Estimated by a model fitted to DFT

the Mg(0001)/NbN(110) (rock salt type) interface was studied in ML-estimated r2SCAN+rVV10 (remark: this method has passed no lab check, and failed one on pairs that react), where its work of separation equals 2.28 J/m².
Within ML-estimated r2SCAN+rVV10, the Zr(0001)/In2O3(110) (bixbyite structure) interface (remark: this method failed a lab check: a work of adhesion's change between two substrates) is found to have a work of separation of 3.98 J/m².